Q: What does ML-r²SCAN give for the (001) surface of Sr2Cu2MnO2S2 (I4/mmm)?
A: The mean in-plane tensile surface stress is -0.8 N/m.

Task: estimate the ML-r2SCAN+rVV10 with HSE06 band edges result for L10 MnPt(110) on an InSbO3(001) [Pnma] substrate (remark: this method failed a lab check).
Answer: p-type Schottky barrier 2.0 eV